The numbers that follow are not calculations or measurements: all are machine-learned estimates of what the specified method would give. Some random noise has been added.

Applied to an overlayer of Sn(100) on Hf-ended aluminium diboride-type HfB2(0001) with 7.8 S atoms per square nanometre at the buried interface (remark: this method has passed no lab check, and failed one on pairs that react), ML-predicted r2SCAN+rVV10 gives the relaxed work of separation (cost per unit area of detaching the film, with the impurity on the more favourable face) as about 0.6 J/m².
System: Cu(111) on B-ended TaB2(0001) (aluminium diboride structure) with C at a dose of 1.3e15 cm^-2 between them (remark: this method has passed no lab check, and failed one on pairs that react); functional: ML-predicted r2SCAN+rVV10; work of separation (relaxed separated slabs minus the joined interface, per unit area, with the impurity on its preferred side): 1.14 J/m².
For TiSi2(001) (C54 structure) coated with Sn(100), with H at an areal density of 6.0 nm^-2 at the boundary (remark: this method has passed no lab check, and failed one on pairs that react), we find the ML-predicted r2SCAN+rVV10 work of separation (relaxed separated slabs minus the joined interface, per unit area, with the impurity on its preferred side) to be 1.2 J/m².
Within the ML-predicted r2SCAN+rVV10 approximation, the relaxed film-substrate work of separation for the CuAu(101)/TaB(111) (CrB structure) junction incorporating Zr at an areal density of 7.4 nm^-2 (remark: this method has passed no lab check, and failed one on pairs that react) takes the value 3.5 J/m2.
We consider Cu(111) in contact with Ti-ended Ti2SC(0001) (211 MAX structure) across an interface containing S at an areal density of 11.3 nm^-2 (remark: not checked against measurements), for which the ML-predicted r2SCAN relaxed film-substrate work of separation is about 1.30 J/m².
Question: For the Sn(100)/Co-ended FeSi-type CoSi(111) interface after the addition of 4.5e14 atoms/cm² of C (remark: not checked against measurements), what is the relaxed separation energy per unit area in ML-predicted r2SCAN? Answer: about 1.2 J/m².
Turning to Fe(110) bonded to NaCl(110) (rock salt structure) with S impurities at 6.1e14 cm⁻² in between (remark: not checked against measurements), the ML-predicted r2SCAN film-substrate work of separation (including relaxation, with the impurity remaining on the surface where it is more stable) amounts to about 0.01 J/m2.
As for Au(111) on La2O3(0001) (A-type sesquioxide structure) with 9.6e14 H atoms per square centimetre trapped beneath the film (remark: not checked against measurements), the work of separation after relaxation with ML-predicted r2SCAN comes out at 0.33 J/m².
For a layer of Au(111) on a substrate of C40-type TaSi2(11-21) with 13.9 atoms of N per square nanometre sandwiched between them (remark: not checked against measurements), the ML-predicted r2SCAN work of separation after relaxation is about 0.4 J/m².
For Cu(111)/MoO2(010) (tugarinovite structure) with Si impurities at 9.9e14 cm⁻² between film and substrate (remark: not checked against measurements), we find the ML-predicted r2SCAN separation energy per unit area (after relaxation, impurity kept on the side that minimizes the energy) to be 1.1 J/m2.
The table lists the ML-predicted r2SCAN relaxed work of separation (impurity left on the energetically preferred surface) for the Nb(110)/B-ended CuAl2-type Ta2B(001) interface with O impurities at 1.2e15 cm⁻² (remark: not checked against measurements) as 0.9 J/m².
The ML-predicted r2SCAN+rVV10 data give the work of separation (relaxed separated slabs minus the joined interface, per unit area, with the impurity on its preferred side) for Au(111) bonded to Mo-ended Mo2B(001) (CuAl2 structure) with O at an areal density of 13.1 nm^-2 in between (remark: this method has passed no lab check, and failed one on pairs that react) as 0.4 J/m2.
For Ag(111) on Ca-ended CaTiO3(010) (orthorhombic perovskite structure) with 1.1e15 F atoms per square centimetre trapped beneath the film (remark: this method failed a lab check: a work of adhesion's change between two substrates), ML-predicted r2SCAN+rVV10 gives the relaxed work of separation as about 1.6 J/m².
In this work, the relaxed work of separation (cost per unit area of detaching the film, with the impurity on the more favourable face) for rock salt-type VC(001) coated with Sn(100), with an amount of Al equivalent to 0.38 ML at the boundary (remark: not checked against measurements) at the ML-predicted r2SCAN level is 0.9 J/m2.
